Properties predicted by machine learning for real and hypothetical materials:

Within ML-r²SCAN, the (001) LaRuIn₂ surface (Cmcm, #63) is found to have an electron work function of 3.95 eV. Interstitial N in Pb2ZrO4 (I4/mmm) was studied in an ML model of the study of a defect (r2SCAN, against HSE06's band edges) (remark: further charges may be stable), where its defect formation energy for a midgap Fermi level, minimized over the allowed atomic chemical potentials equals 4.09 eV. Within ML-r²SCAN, the Y/c-BN(001) interface is found to have an interfacial energy γ of 0.93 J/m². a β-Al₁.₂₅In₀.₅Ga₀.₂₅O₃/β-Al₁.₂₅In₀.₂₅Ga₀.₅O₃ heterostructure, strained to β-Al₀.₂₅Ga₁.₇₅O₃ (010) was studied in an ML model of a dielectric-dependent hybrid with spin–orbit coupling (remark: this method failed a lab check), where its VBO (first layer relative to the second layer) equals 0.01 eV. Within ML-r²SCAN, Fe₅La₃ (Im-3m, #229) is found to have a free-carrier plasma frequency of 2.71 eV. a-Ge₁₂Si₂₀S₆₈ was studied in an ML model of a learned potential, where its mass per unit volume equals 1.83 g/cm³. Ge₁₅H₁₅Cl₂N₃O₄ (P-1, #2) was studied in ML-r2SCAN+rVV10, where its average electron effective mass equals 1.74 m_e. Y₆Ge₃S₁₄ (P3, #143) was studied in ML-DD-r2SCANH with spin-orbit coupling, where its predicted electronic band gap equals 2.20 eV. In0.875Al0.0625Ga0.0625Sb/In0.1875Al0.8125Sb on In0.9375Ga0.0625Sb(001) was studied in ML-HSE06 with spin–orbit coupling (remark: this method failed a lab check), where its VBO (first layer relative to the second layer) equals 0.15 eV. Within ML-HSE, the (110) surface of MgMo(PO4)2 (P-1) (from the bulk band edges) is found to have a VBM depth below vacuum of 7.49 eV. The neutral point defect Va_{N} in MgZrN₂ (R-3m, #166) (N-rich) was studied in ML-r²SCAN, where its defect formation energy equals 3.63 eV. Within ML-r²SCAN, Gd2SnO4Te (Pbcm) (remark: without LO-TO splitting) is found to have a highest optical phonon frequency at Γ of 662 cm-1. Cr on Zn's site in ZnGa2S4 (I-4) was studied in ML-r2SCAN with HSE06 band edges (remark: further charges may be stable), where its (0/1-) defect level above the top of the valence band equals 2.71 eV. Within ML-r²SCAN, Lu2ZnO4 (C2/m) is found to have a shear modulus μ of 62 GPa. an Al₀.₃₁₂₅Ga₀.₆₈₇₅P₀.₇₅Sb₀.₂₅/In₀.₄₃₇₅Ga₀.₅₆₂₅P heterostructure, strained to GaAs (001) was studied in ML-HSE06 with spin–orbit coupling (remark: this method failed a lab check), where its VBO (first layer relative to the second layer) equals 0.40 eV. Cs3Cu2Br5 (Pnma) was studied in ML-r2SCAN+rVV10, where its average electron effective mass equals 0.42 m_e. the (101) In₆TeO₁₂ surface (P-1, #2) was studied in ML-r²SCAN, where its VBM depth below vacuum equals 6.88 eV. Within an ML model of a dielectric-dependent hybrid with spin–orbit coupling, a β-AlIn₀.₂₅Ga₀.₇₅O₃/β-Al₁.₅Ga₀.₅O₃ heterostructure, strained to β-Sc₂O₃ (001) (remark: this method failed a lab check) is found to have a CBO (second layer relative to the first layer) of 0.77 eV. Mo₂P₂O₁₁ (Cm, #8) was studied in ML-r2SCAN+U, where its average electron effective mass equals 6.5 m_e. Within ML-r2SCAN+rVV10, Ta(110) deposited on Pt-terminated delafossite-type PtCoO₂(0001) (remark: this method failed a lab check) is found to have an interfacial cleavage energy of 6.59 J/m². Within ML-r²SCAN, Na₃Pb₂UO₆ (C2/m, #12) is found to have a predicted electronic band gap of 2.03 eV. cubic CaF₂(111) on top of cubic BaSnO₃(100), lattice match 2 was studied in ML-r2SCAN+rVV10 with HSE06 band edges, where its VBO (film relative to the substrate) equals -2.96 eV. FeThTe (F-43m, #216) was studied in ML-r2SCAN+rVV10, where its isotopically pure average lattice thermal conductivity at 300 K (r2SCAN, BTE) equals 7.3 W m-1 K-1. Fe2Mn2Al (R-3m) was studied in ML-r²SCAN, where its free-carrier plasma frequency equals 3.55 eV.